ML estimates for known or invented materials

Crystal & Space group & Theory & Spectral reflectance R(λ) at 450 nm [%] \\
\hline
Ti$_4$PdAu$_3$ & R-3m & ML-r2SCAN meta-GGA & 43 \\
Y$_2$SnPt$_2$Ba$_3$ & Amm2 & ML-r2SCAN meta-GGA & 39 \\
Mn$_8$Pt$_3$N & P-62c & ML-r2SCAN meta-GGA & 49 \\
SrTi$_3$Cu$_2$ & P4mm & ML-r2SCAN meta-GGA & 52 \\
Sr$_2$Sc$_9$Al$_{24}$Ir$_{12}$Rh & R-3m & ML-r2SCAN meta-GGA & 44 \\
NdGaIn & P63/mmc & ML-r2SCAN meta-GGA & 49 \\
Cu$_9$Zn$_2$In & P4/mmm & ML-r2SCAN meta-GGA & 51 \\
Pu$_2$Te & Pnnm & ML-r2SCAN meta-GGA & 39 \\